# Approximate values from a learned model for possibly hypothetical materials (not first-principles results)

strontium monogermanide contact to AlGaN₂(101̄0) by ML-r2SCAN with HSE06 band edges (remark: this method failed a lab check) => electron injection barrier 1.61 eV
RhGa contact to silicon(001), with W segregation by ML-r2SCAN with HSE06 band edges (remark: this method failed a lab check) => electron injection barrier 0.63 eV